Estimated by a model fitted to DFT

crystal; functional; remark; result
P63/mmc Cd(0001) on Pnma Cr3C(010); estimated r²SCAN+rVV10; -; ideal work of separation (W_sep) 2.82 J m⁻²
I-4 Cu2ZnSnS4(001) on R-3c InF3(10-14); estimated r²SCAN+rVV10; -; ideal work of separation (W_sep) 1.01 J m⁻²
Pnma PtSi(100) on Pnma SrCaSn(100); estimated r²SCAN+rVV10; this method failed a lab check: work of separation; ideal work of separation (W_sep) 1.86 J m⁻²
CuPd (110)/WB (110) interface; estimated r²SCAN+rVV10; this method has passed no lab check, and failed one on pairs that react; separation work 3.53 J m⁻²
cubic V3Si (111)/trigonal La2O3 (0001); estimated r²SCAN+rVV10; this method failed a lab check: work of separation; ideal work of separation (W_sep) 2.61 J m⁻²
cubic HfRu (110)/orthorhombic TiSi (001); estimated r²SCAN+rVV10; -; ideal work of separation (W_sep) 3.46 J m⁻²
TaN (10-11) (P-6m2)/delafossite PtCoO2 (01-12); estimated r²SCAN+rVV10; -; ideal work of separation (W_sep) 4.02 J m⁻²
cubic ZnSe2 (100)/cubic HfPdSn (100); estimated r²SCAN+rVV10; -; ideal work of separation (W_sep) 2.23 J m⁻²
P63/mmc Cr2AlC(0001) on I4/mcm Mo5Ge3(101); estimated r²SCAN+rVV10; -; ideal work of separation (W_sep) 4.97 J m⁻²
Cr (110)/NbSi2 (0001) interface; estimated r²SCAN+rVV10; this method has passed no lab check, and failed one on pairs that react; separation work 4.41 J m⁻²
orthorhombic FeAl6 (001)/trigonal Ta2C (0001); estimated r²SCAN+rVV10; -; ideal work of separation (W_sep) 4.23 J m⁻²
In (101)/Al-terminated Ti2AlC (0001) interface; estimated r²SCAN+rVV10; this method has passed no lab check, and failed one on pairs that react; separation work 1.41 J m⁻²
P63/mmc Ru(0001) on P63/mmc NiSb(10-10); estimated r²SCAN+rVV10; -; ideal work of separation (W_sep) 2.45 J m⁻²
tetragonal BaMoO4 (001)/rhombohedral NaInS2 (10-14); estimated r²SCAN+rVV10; -; ideal work of separation (W_sep) 0.63 J m⁻²
face-centered cubic Rh (111)/hexagonal Co (10-10); estimated r²SCAN+rVV10; -; ideal work of separation (W_sep) 4.26 J m⁻²
hexagonal BN (0001)/tetragonal InGaSb2 (001) [zincblende (100)]; estimated r²SCAN+rVV10; -; ideal work of separation (W_sep) 0.3 J m⁻²
orthorhombic YGe3 (010)/tetragonal TiSb2 (101); estimated r²SCAN+rVV10; -; ideal work of separation (W_sep) 1.91 J m⁻²
Ima2 Sr2In2O5(100) on I-42d CuAlSe2(101); estimated r²SCAN+rVV10; -; ideal work of separation (W_sep) 2.46 J m⁻²
body-centered cubic Li (111)/hexagonal Y5Ge3 (0001); estimated r²SCAN+rVV10; -; ideal work of separation (W_sep) 1.52 J m⁻²
bct In (001)/monoclinic Pd5B2 (201); estimated r²SCAN+rVV10; -; ideal work of separation (W_sep) 2.75 J m⁻²
hexagonal SrPd5 (0001)/MAX-phase Ti2GaN (0001); estimated r²SCAN+rVV10; -; ideal work of separation (W_sep) 5.85 J m⁻²
orthorhombic Cu2SnTe3 (010)/B2 SmRh (100); estimated r²SCAN+rVV10; -; ideal work of separation (W_sep) 2.25 J m⁻²
tetragonal TiH2 (112)/tetragonal WB (001); estimated r²SCAN+rVV10; -; ideal work of separation (W_sep) 3.11 J m⁻²
Pnma Ni3B(010) on P63/mmc BN(0001); estimated r²SCAN+rVV10; this method failed a lab check: work of separation; ideal work of separation (W_sep) 1.26 J m⁻²
B2 LiTl (100)/cubic BaF2 (110); estimated r²SCAN+rVV10; this method failed a lab check: work of separation; ideal work of separation (W_sep) 0.77 J m⁻²
trigonal Co2AlSi2 (0001)/low-temperature CrI3 (0001); estimated r²SCAN+rVV10; this method failed a lab check: work of separation; ideal work of separation (W_sep) 0.45 J m⁻²
MAX-phase Ti2GaN (0001)/monoclinic Ni3Sn4 (100); estimated r²SCAN+rVV10; -; ideal work of separation (W_sep) 3.92 J m⁻²
trigonal Ag2F (01-11)/scheelite-type CaZnF4 (112); estimated r²SCAN+rVV10; this method failed a lab check: work of separation; ideal work of separation (W_sep) 0.73 J m⁻²
3C-Ag (100)/tetragonal CuInSe2 (101); estimated r²SCAN+rVV10; this method failed a lab check: work of separation; ideal work of separation (W_sep) 1.09 J m⁻²
hexagonal NbSe2 (0001)/orthorhombic NiGe (001); estimated r²SCAN+rVV10; -; ideal work of separation (W_sep) 1.2 J m⁻²
monoclinic Pd7Se2 (001)/orthorhombic CaSnO3 (010); estimated r²SCAN+rVV10; this method failed a lab check: work of separation; ideal work of separation (W_sep) 1.63 J m⁻²
La (001)/NiSi (011) interface; estimated r²SCAN+rVV10; this method has passed no lab check, and failed one on pairs that react; separation work 3.06 J m⁻²